Approximate values: calculated results with some random noise added.

We report the approximate r²SCAN+rVV10 with HSE06 band edges VBO (Ca₃SnO relative to Rb₂S) for a cubic Ca₃SnO(110)/cubic Rb₂S(111) stack as about 3.3 eV.
For a cubic RbI(100)/orthorhombic PbZrO₃(001) stack, approximate r²SCAN+rVV10 with HSE06 band edges gives the VBO (RbI relative to PbZrO₃) as about 0.3 eV.
Approximate r²SCAN+rVV10 with HSE06 band edges predicts the VBO (ScN relative to AlGaN₂) for a cubic ScN(100)/orthorhombic AlGaN₂(010) [wurtzite (10-10)] stack to be about 1.48 eV.
As for a rhombohedral Sr₂NBr(101̄4)/monoclinic Pb₂O₃(101̄) stack, the VBO (Sr₂NBr relative to Pb₂O₃) with approximate r²SCAN+rVV10 with HSE06 band edges comes out at 1.47 eV.
This section concerns a cubic AlSb(110)/cubic NiO(100) stack, whose VBO (AlSb relative to NiO) in approximate r²SCAN+rVV10 with HSE06 band edges is 0.9 eV.
